Formula & Symmetry & Method & Hole mass [m_e] \\
\hline
Ac$_{2}$(CN$_{2}$)S$_{2}$ & C2/m, #12 & ML-r²SCAN & 1.58 \\
CsKSnCl$_{6}$ & P312, #149 & ML-r2SCAN+rVV10 & 18.8 \\
MnTa$_{4}$O$_{12}$ & P1, #1 & ML-r2SCAN+U & 6.2 \\
Mg$_{3}$IO$_{6}$ & Pmm2, #25 & ML-r²SCAN & 7.2 \\
C$_{8}$H$_{5}$IN$_{4}$ & P2$_{1}$/c, #14 & ML-r2SCAN+rVV10 & 4.7 \\
PtCrGeO6 & P42nm & ML-r²SCAN & 2.53 \\
C$_{10}$H$_{11}$ClO & P$\bar{6}$c2, #188 & ML-r2SCAN+rVV10 & 7.6 \\
Sn3S4 & P21/c & ML-r2SCAN+rVV10 & 0.60 \\
La$_{2}$O$_{3}$ & P1, #1 & ML-r²SCAN & 5.4 \\
Tl$_{2}$Hg$_{3}$Te$_{4}$ & C2/c, #15 & ML-r²SCAN & 0.57 \\
KCu2(SO4)2(OH)2 & C2/m & ML-r²SCAN & 5.3 \\
Pb$_{2}$InBr$_{5}$ & Cmcm, #63 & ML-r²SCAN & 0.96 \\